At the ML-r2SCAN level, Ca8O9 (Immm, no. 71) shows a mh* of 1.88 m_e.

At the ML-HSE06+SOC level, the interface of InxAl1−xAs (x = 0.6875) with InxAl1−xP (x = 0.6875), coherently strained to (001)-oriented In0.75Al0.25As (remark: this method failed a lab check) shows a CBM of In0.6875Al0.3125P relative to In0.6875Al0.3125As of 0.45 eV.

At the ML-r2SCAN level, amorphous Si24.3La10.9O64.9 (remark: a learned potential made the glass) shows a static dielectric constant of 9.5.

According to ML-HSE06+SOC, In0.0625Al0.8125Ga0.125As0.3125Sb0.6875/Si0.8125Ge0.1875 on In0.75Al0.25As(001) (remark: this method failed a lab check) has a VBM of In0.0625Al0.8125Ga0.125As0.3125Sb0.6875 relative to Si0.8125Ge0.1875 of -0.12 eV.

According to ML-r2SCAN+rVV10 with HSE06 band edges, the MgB9N(0001) (R-3m)/BP(110) (F-43m) interface has a VBM of MgB9N relative to BP of -0.53 eV.

At the ML-r2SCAN level, Al2Mg2O5 (Ima2, no. 46) (T/K = 300) shows a lattice thermal conductivity κ_pure of isotopically pure material of 10.2 W/(m K).

According to ML-HSE06, the (100) surface of PbCl2-type EuF2 (from the bulk band edges) has an ionisation energy of 4.18 eV.

According to ML-r2SCAN, the (0001) surface of Y6O3N4 (P63/m) has an ionisation energy of 4.21 eV.